Values estimated by a neural network for materials that may not exist (not first-principles results).

We ran ML-HSE06 + spin-orbit coupling on Al0.5625Ga0.4375As0.4375P0.5625/In0.125Al0.875As0.25P0.75 on GaAs(001) (remark: this method failed a lab check) and found that its electron barrier from the first layer into the second is -0.18 eV.